Calculated results with some random noise added

Crystal  Symmetry  System  Method  Remark  Result
monoclinic HfO2  -  Nb occupying one Hf site directly beside N occupying one O site  approximate HSE06  N_O–Nb_Hf(+6) may not be converged  transition level above valence band (+6/+5) 0.23 eV
wurtzite GaN  -  Ge_Ga substitution paired with Ge on the Ga site  approximate HSE06  -  equilibrium binding energy at the conduction band's bottom -0.71 eV
α-Al2O3  R-3c  substitutional Zn on the Al site as a nearest neighbour of a single Si atom replacing Al  approximate HSE06  some electrons of Si_Al–Zn_Al(-4) may be the host's own; Si_Al–Zn_Al(-4) may not be converged; some electrons of Si_Al(-3) may be the host's own  stabilization energy of the pair in Si_Al(-3) + Zn_Al(-1) → Si_Al–Zn_Al(-4) -1.02 eV
α-quartz SiO2  P3221  Ga_Si-Ge_Si complex  approximate HSE06  -  energy released by the reaction Ga_Si(-1) + Ge_Si(0) → Ga_Si–Ge_Si(-1) 0.08 eV